Estimated by a model fitted to DFT

Within ML-HSE06, the Cu-vacancy pair (Cu(i)–Vac(Al)) in alpha-aluminum(III) oxide in R-3c (remark: shallow levels aren't counted) is found to have a transition level above valence band (+2/+1) of 0.66 eV.